Properties predicted by machine learning for real and hypothetical materials:

magnesium scandium selenide [P-4m2], temperature: 300 | ML-r2SCAN meta-GGA | κL (avg., isotopically pure, 300 K, r2SCAN-BTE): 7.6 W/(m K)
La6CrO6N3 [Cmc21], temperature: 300 | ML-r2SCAN meta-GGA | κL (avg., isotopically pure, 300 K, r2SCAN-BTE): 3.03 W/(m K)
K2CdSiSe4 [C2/c], temperature: 300 | ML-r2SCAN+rVV10 | κL (avg., isotopically pure, 300 K, r2SCAN-BTE): 0.38 W/(m K)
HoAgS2 [P4_12_12], T = 300 K | ML-r2SCAN+rVV10 | κL (isotopically pure): 1.12 W/(m K)
LiBeAl5Zn11S20 [P2_1/c], temperature: 300 | ML-r2SCAN+rVV10 | κL (avg., isotopically pure, 300 K, r2SCAN-BTE): 8.1 W/(m K)
CsVWO6 [Pnma] | ML-r2SCAN meta-GGA | κL (avg., isotopically pure, 300 K, r2SCAN-BTE): 1.37 W/(m K)
Rb3NbO4 [Fmm2] | ML-r2SCAN meta-GGA | κL (avg., isotopically pure, 300 K, r2SCAN-BTE): 0.76 W/(m K)
ZnAlPS [R3m], T = 300 K | ML-r2SCAN+rVV10 | κL (isotopically pure): 25.1 W/(m K)
Sr2MgMoO6 [P21/c], temperature: 300 | ML-r2SCAN meta-GGA | κL (avg., isotopically pure, 300 K, r2SCAN-BTE): 2.73 W/(m K)
Sr3BAs3 [P4/mmm] | ML-r2SCAN meta-GGA | κL (avg., isotopically pure, 300 K, r2SCAN-BTE): 2.75 W/(m K)
Cd2PI [Pbam] | ML-r2SCAN+rVV10 | κL (avg., isotopically pure, 300 K, r2SCAN-BTE): 0.71 W/(m K)
Cs2SnGeSe4 [P21/c] | ML-r2SCAN+rVV10 | κL (avg., isotopically pure, 300 K, r2SCAN-BTE): 0.34 W/(m K)
PdRuTeO6 [P-31c], at 300 K | ML-r2SCAN meta-GGA | κL (isotopically pure): 10.6 W/(m K)
Ca2CrTaO6 [C2/m], T = 300 K | ML-r2SCAN+U | κL (isotopically pure): 6.7 W/(m K)
YScSiO5 [I4cm] | ML-r2SCAN meta-GGA | κL (avg., isotopically pure, 300 K, r2SCAN-BTE): 3.7 W/(m K)
Li2CuCl4 [C2/m], at 300 K | ML-r2SCAN meta-GGA | κL (isotopically pure): 1.61 W/(m K)
mercury sulfide [P6_3mc] | ML-r2SCAN meta-GGA | κL (avg., isotopically pure, 300 K, r2SCAN-BTE): 0.69 W/(m K)
YOSe [Cmce], T = 300 K | ML-r2SCAN meta-GGA | κL (isotopically pure): 3.6 W/(m K)
CaMn2In2O9 [P-42m] | ML-r2SCAN meta-GGA | κL (avg., isotopically pure, 300 K, r2SCAN-BTE): 2.70 W/(m K)
Fe2Si2O7 [P21/c] | ML-r2SCAN meta-GGA | κL (avg., isotopically pure, 300 K, r2SCAN-BTE): 6.9 W/(m K)
Ra6TaOsO14 [P-1] | ML-r2SCAN meta-GGA | κL (avg., isotopically pure, 300 K, r2SCAN-BTE): 1.14 W/(m K)
ZnGeO2 [Pna21] | ML-r2SCAN meta-GGA | κL (avg., isotopically pure, 300 K, r2SCAN-BTE): 6.4 W/(m K)
ZnIn2Te3S [P1], T = 300 K | ML-r2SCAN meta-GGA | κL (isotopically pure): 4.1 W/(m K)
Ag2ZrTe3 [C2/m] | ML-r2SCAN meta-GGA | κL (avg., isotopically pure, 300 K, r2SCAN-BTE): 0.88 W/(m K)
NiMn2Zr3(PO4)6 [Aea2], T = 300 K | ML-r2SCAN+U | κL (isotopically pure): 1.88 W/(m K)
RbMgP [P4/nmm], T = 300 K | ML-r2SCAN meta-GGA | κL (isotopically pure): 4.1 W/(m K)
ScSTe [Pnma], T = 300 K | ML-r2SCAN+rVV10 | κL (isotopically pure): 2.66 W/(m K)
Li2CrGeB4H2O12 [Cmcm], T = 300 K | ML-r2SCAN+U | κL (isotopically pure): 6.8 W/(m K)
Rb2InGaTe2Se2 [C2], T = 300 K | ML-r2SCAN+rVV10 | κL (isotopically pure): 0.60 W/(m K)
SrLaCuSe3 [Pnma] | ML-r2SCAN meta-GGA | κL (avg., isotopically pure, 300 K, r2SCAN-BTE): 1.43 W/(m K)
Ca5Ag2O8 [Immm], temperature: 300 | ML-r2SCAN meta-GGA | κL (avg., isotopically pure, 300 K, r2SCAN-BTE): 6.1 W/(m K)
CdMnIrO6 [P312], T = 300 K | ML-r2SCAN+U | κL (isotopically pure): 8.7 W/(m K)